Properties predicted by machine learning for possibly hypothetical materials (not first-principles results):

| crystal | space group | system | functional | remark | result |
|---|---|---|---|---|---|
| orthorhombic PtSi(101) contact to monoclinic PrCuS₂(001) | - | - | ML-r2SCAN+rVV10 with HSE06 band edges | this method failed a lab check; 4f levels left out | electron barrier 1.0 eV |
| orthorhombic Cs₄Au₂BiP | Amm2 | - | ML-r2SCAN+rVV10 | - | mean electron effective mass 0.4 electron masses |
| amorphous Ta₂₃.₈Sc₆.₇O₆₉.₅ | - | - | ML-r2SCAN | a learned potential made the glass | static dielectric constant 19 |
| tetragonal thallium indium disulfide | I-42d | (110) facet | ML-r2SCAN+rVV10 | - | ionization potential 5.7 eV |
| LaGaO3/PbSnO3 on Sr0.5Pb0.5Hf0.75Sn0.25O3(001) | - | - | an ML model of a dielectric-dependent hybrid with spin–orbit coupling | this method failed a lab check | hole barrier from the first layer into the second -0.5 eV |
| YAlO3 | Ibca | O vacancy | ML-r2SCAN with HSE06 band edges | further charges may be stable | transition level above valence band (+1/0) 4.1 eV |
| triclinic C₉H₁₇NO₃ | P-1 | (010) facet, from the bulk band edges | ML-HSE06 | - | ionization potential 6.2 eV |
| orthorhombic RbAgSe₄ | P2₁2₁2₁ | Cl_Se | ML-DD-RSH-CAM | further charges may be stable | transition level above valence band (0/-1) 1.1 eV |
| amorphous Sb21Ga7Se72 | - | - | ML-r2SCAN+rVV10 | a learned potential made the glass | Young's modulus 19 GPa |
| Al₂SiO₅(101) covered by Au(111) | - | - | ML-r2SCAN+rVV10 | this method failed a lab check | work of separation 0.5 J/m² |
| monoclinic MgWO₄(110)/rhombohedral Bi₂Te₂S(0001) heterointerface | - | - | ML-r2SCAN+rVV10 with HSE06 band edges | - | valence offset (film less substrate) -3.4 eV |
| triclinic La₈OsV₇O₃₂ | P1 | (100) facet | ML-r2SCAN | - | surface energy 0.6 J/m² |
| olivine-type magnesium thioaluminate | - | Ga_Mg, at the chemical potential limit most favorable to the defect | ML-r2SCAN with HSE06 band edges | further charges may be stable | formation energy with Fermi level in mid gap 0.2 eV |
| orthorhombic SrNi₂O₃ | Immm | - | ML-r2SCAN+U | - | formation energy -1.8 eV per atom |
| Fr2BaS2O8 | R-3m | (10-17) surface | ML-r2SCAN | - | ionization potential 5.7 eV |
| tetragonal Sr₂Mg₃Cu₃C₈O₂₄ | P4/nmm | - | ML-r2SCAN | - | mean electron effective mass 16 electron masses |
| tetragonal Sc₂Mn₅Ag₅Au₃S₁₂ | I-4m2 | - | ML-r2SCAN+rVV10 | without LO-TO splitting | highest zone-center phonon frequency 376 cm⁻¹ |
| monoclinic Li₂P₂Se₆ | C2/m | neutral V_Se, in the selenium-rich limit | ML-r2SCAN | - | formation energy 0.5 eV |
| cubic Ge₅Se₈ | F-43m | (111) facet | ML-BEEF-vdW, on RPBE's structures | - | adsorption energy of O by BEEF-vdW 1.0 eV |
| amorphous germanium-tellurium-selenium (23 at.% Ge, 58 at.% Te and 19 at.% Se) | - | - | ML-r2SCAN+D3 | a learned potential made the glass | formation energy 0.0 eV/atom |
| tetragonal HfLuP₂ | P4/mmm | interchange of one Hf atom and one Lu atom, charge: 0 | ML-r2SCAN | - | energy to exchange two nearby atoms 0.0 eV |
| trigonal Ba₂Zn₆In | P-3m1 | - | ML-PBEsol | - | resistivity at 300 K 59 μΩ cm |
| amorphous Si₁₈.₃Zr₆Al₅.₆B₅.₃O₆₄.₉ | - | - | ML-r2SCAN with HSE06's shift | a learned potential made the glass; this method failed a lab check | predicted Tauc gap 5.9 eV |
| CuGe13Sb17P | Pm | - | ML-r2SCAN | - | plasma frequency 2.0 eV |